Estimated by a model fitted to DFT

compound & space group & system & theory & remark & result \\
\hline
monoclinic HfO$_{2}$ & P2$_{1}$/c, monoclinic & Ca$_{Hf}$–Ag$_{Hf}$ & ML-predicted DFT-HSE06 & shallow levels aren't counted & (−2/−3) CTL below the CBM 4.05 eV \\
4H-SiC & P63mc & Ti on Si's site next to interstitial C & ML-estimated DFT-HSE06 & shallow levels aren't counted & (0/−1) CTL above the VBM 2.22 eV \\
C & Fd-3m & Ge on C's site next to interstitial Li & ML-DFT-HSE06 & shallow levels aren't counted & (0/−1) CTL above the VBM 4.25 eV \\
AlN & - & Si$_{N}$–B$_{Al}$ & ML-DFT-HSE06 & - & binding energy for (B$_{Al}$–Si$_{N}$)$^{+5}$ formed from B$_{Al}^{+1}$ + Si$_{N}^{+4}$ (positive if bound) 2.8 eV \\